Predictions of a model fitted to DFT for known or invented materials:

| formula | space group | theory | electron mass (along c) [m_e] |
|---|---|---|---|
| C$_{12}$H$_{14}$Cl$_2$Co$_4$N$_2$Y | P2$_1$/c | ML-r²SCAN+rVV10 | 6 |
| Cs$_2$Rb$_3$Ag$_3$Sb$_2$F$_{30}$ | P3m1 | ML-r²SCAN+U | 14 |
| TlClO$_4$ | I4$_1$/a | ML-r2SCAN | 1.1 |
| BaGeY$_4$Na$_2$O$_{10}$ | Pmc2$_1$ | ML-r2SCAN | 0.5 |
| Sr$_3$Ca$_9$Au$_{16}$O$_{36}$ | R3 | ML-r2SCAN | 1.8 |
| KBa$_3$VO$_6$ | R$\bar{3}$c | ML-r2SCAN | 2.2 |
| Na2HgGeAsS11 | I-4 | ML-r²SCAN+rVV10 | 4 |
| Sr3MoO6 | Cmc21 | ML-r2SCAN | 4 |
| Ag$_2$TiNiO$_4$ | I$\bar{4}$ | ML-r2SCAN | 0.5 |
| Si$_2$AlP | I$\bar{4}$2d | ML-r2SCAN | 0.5 |
| KGeRuO$_5$ | C2/c | ML-r²SCAN+U | 0.5 |
| K$_5$BrCl$_4$ | C2/m | ML-r²SCAN+rVV10 | 0.4 |
| C$_7$H$_{13}$CoN$_6$ | P2$_1$/m | ML-r²SCAN+rVV10 | 12 |
| AgCd$_2$GaS$_4$ | I$\bar{4}$2m | ML-r²SCAN+rVV10 | 0.17 |
| Na$_2$AgPd$_3$Pt$_2$F$_{16}$ | P2$_1$ | ML-r2SCAN | 10 |
| BaGa2O4 | Ama2 | ML-r2SCAN | 0.4 |
| tetragonal RbK2TiO4 | I-42m | ML-r2SCAN | 8 |
| SnCa2WN4 | Pbca | ML-r2SCAN | 1.7 |
| InOCl | Pmmn | ML-r²SCAN+rVV10 | 0.4 |
| LaHCl2 | P63/mmc | ML-r²SCAN+rVV10 | 10 |
| CaLa2ZrO6 | R-3 | ML-r2SCAN | 3 |
| LuAsS$_4$ | I4$_1$/acd | ML-r2SCAN | 0.9 |
| ScAl7In10As14P4 | Pna21 | ML-r²SCAN+rVV10 | 0.22 |
| NbBiSe$_4$ | Pnna | ML-r2SCAN | 1.2 |